1. Tl₃CoO₆ (space group R3̄): ML-DFT (r2SCAN) reflectance (650 nm) 27.6 %
2. CrCo₂GaC (space group P4/mmm): ML-DFT (r2SCAN) reflectance (650 nm) 50.2 %
3. CaHfMn₃Ni₈Pt₂₇ (space group P4/mmm): ML-DFT (r2SCAN) reflectance (650 nm) 65.7 %
4. La₇Au₂ (space group P3̄m1): ML-DFT (r2SCAN) reflectance (650 nm) 68.1 %